Pb2HfRuO6 (space group P2_1/c)
functional: ML-r²SCAN
Young's modulus (Y): 171 GPa

WSrRh2 (space group Pmmn)
functional: ML-r²SCAN
Young's modulus (Y): 108 GPa

Mg4ZnSn3 (space group Im-3m)
functional: ML-r²SCAN
Young's modulus (Y): 25.4 GPa

LaSc2Al2Si2 (space group Cm)
functional: ML-r²SCAN
Young's modulus (Y): 141 GPa

Ba6Lu2Ti4O17 (space group P6_3/mmc)
functional: ML-r²SCAN
Young's modulus (Y): 154 GPa

Rb2Cd(SeO3)2 (space group I-43m)
functional: ML-r²SCAN
Young's modulus (Y): 55 GPa

MnNi3F7 (space group P-1)
functional: ML-r²SCAN
Young's modulus (Y): 90 GPa

DyCr4As12 (space group Im-3)
functional: ML-r²SCAN
Young's modulus (Y): 148 GPa